{"formula": "V6CrSb", "sg": "Pm-3", "xc": "ML-r²SCAN", "compression modulus [GPa]": 173}
{"formula": "O8 Pt1 Sr6", "sg": "Fm-3m, cubic", "xc": "ML-r²SCAN", "shear modulus [GPa]": 53}